Rough figures, taken from calculations and perturbed at random.

The value we adopt for the approximate PBE0 (+1/+2) thermodynamic transition level above the valence band edge of C on O's site next to S on O's site in α-quartz SiO2 (P3221) (remark: the host may rearrange around C_O–S_O(+2)) is 2.3 eV.
[approximate HSE06] The pair binding energy (neutral defects, positive if bound) for a hydrogen–hydrogen defect pair (Hᵢ–Hᵢ) in sinoite (Si₂N₂O) is about 4.3 eV.
For the copper interstitial at the interface between InAs and the GaSb(001) substrate (1.33 x 10^14 cm^-2), we find the approximate HSE06 energy difference, bulk interstitial in InAs minus principal interface site to be about 0.00 eV.
In the approximate r²SCAN description of substitutional P on the Ge site at the GaAs/Ge(001) interface (0.78 x 10^14 cm^-2), the segregation energy from bulk Ge is -0.14 eV.
The VBO (CdI₂ relative to TiNBr) obtained with approximate r²SCAN+rVV10 with HSE06 band edges for a bilayer with titanium nitride bromide on top of cadmium iodide (remark: this method failed a lab check: barrier for holes) is about 0.21 eV.
